Formula & Symmetry & Theory & Remark & Result \\
\hline
Cd3Al2Ge3O12 & Ia-3d & ML-HSE06 & - & predicted energy band gap 4.2 eV \\
Sc23O48 & C2/m & ML-HSE06 & - & predicted energy band gap 1.2 eV \\
Os(0001) coating on WSi-terminated W5Si3-type W5Si3(110) & - & ML-r2SCAN+rVV10 & this method failed a lab check & separation work 5.4 J m⁻² \\
C4H9N & P21/c & ML-r2SCAN+rVV10 & - & effective mass (holes) 5 m0 \\